* CaIn2F6 (C2/c, #15): ML-r2SCAN average electron effective mass 0.94 m0
* KBAs2H6 (P3m1, #156): ML-r²SCAN+rVV10 average electron effective mass 0.70 m0
* Ti5Re2O14 (P21/c): ML-r2SCAN average electron effective mass 2.31 m0
* ZnGa2F4 (P21/m, #11): ML-r²SCAN+rVV10 average electron effective mass 0.49 m0
* MgZnHf2N4 (P-3m1, #164): ML-r2SCAN average electron effective mass 0.70 m0
* K3NbO(PO4)2 (Cmc21, #36): ML-r2SCAN average electron effective mass 4.4 m0
* FeGaSiO5 (Pnma, #62): ML-r2SCAN average electron effective mass 25.5 m0
* CdWO3F2 (P21/m, #11): ML-r2SCAN average electron effective mass 2.9 m0
* CsAgAu2S2 (P1, #1): ML-r²SCAN+rVV10 average electron effective mass 0.46 m0
* Si10H9N3O2S2 (P-1, #2): ML-r²SCAN+rVV10 average electron effective mass 2.16 m0
* C5H3Ag2N3O5 (P21/c, #14): ML-r²SCAN+rVV10 average electron effective mass 4.9 m0
* Cs3PaTe8 (I-42m, #121): ML-r²SCAN+rVV10 average electron effective mass 11.2 m0
* CaPtW3O12 (R-3): ML-r2SCAN average electron effective mass 3.9 m0
* MgZn2O3 (P4332): ML-r2SCAN average electron effective mass 0.29 m0
* SmPaO4 (R-3m, #166): ML-r2SCAN average electron effective mass 3.0 m0
* Fr2Li3Br5 (C2, #5): ML-r²SCAN+rVV10 average electron effective mass 0.37 m0
* As4Rh2O9 (P-6m2, #187), carriers: electrons: ML-HSE06 with spin-orbit coupling where it matters average electron effective mass 1.15 m0
* Cs3Y3ZrS8 (R-3m, #166): ML-r²SCAN+rVV10 average electron effective mass 0.60 m0
* Sm3AgSiS7 (P63, #173): ML-r2SCAN average electron effective mass 0.90 m0
* NaRbTeCl6 (P3, #143): ML-r2SCAN average electron effective mass 2.60 m0
* CdCl2 (R-3m, #166): ML-r²SCAN+U+rVV10 average electron effective mass 0.38 m0
* SrCd(MoO4)2 (P21, #4): ML-r2SCAN average electron effective mass 4.8 m0
* Sr2Sn (P21/m, #11): ML-r2SCAN average electron effective mass 0.252 m0
* B3H13C6S2N5 (Cm, #8): ML-r²SCAN+rVV10 average electron effective mass 5.0 m0
* BaCaPCl (R3m, #160): ML-r²SCAN+rVV10 average electron effective mass 0.50 m0
* SrCa5As4 (C2/m, #12): ML-r²SCAN+rVV10 average electron effective mass 0.65 m0
* C2H8Br2Si2 (Pbca, #61): ML-r²SCAN+rVV10 average electron effective mass 1.10 m0
* CuMgAlO3 (R3m), carriers: electrons: ML-HSE06 with spin-orbit coupling where it matters, over all directions average electron effective mass 0.62 m0
* Ca2GaRhO6 (P21/c): ML-r²SCAN+U average electron effective mass 5.6 m0
* Sc2CoWO6 (P21/c, #14): ML-r²SCAN+U average electron effective mass 4.6 m0
* MgScNb2N5 (P2/m, #10): ML-r2SCAN average electron effective mass 0.54 m0
* CaMn3O10 (P1, #1): ML-r²SCAN+U+rVV10 average electron effective mass 16.2 m0